Estimates, from a fitted model

Ta₁.₉₄V₀.₀₆CO₂ is characterized by a room-temperature ML-estimated highest optical mode frequency of 765 wavenumbers.

LiIn₀.₀₈BC₀.₉₂ is characterized by a room-temperature ML-estimated highest optical mode frequency of 1358 wavenumbers.

Fe₂GeSe₄ is characterized by a room-temperature ML-estimated highest optical mode frequency of 284 wavenumbers.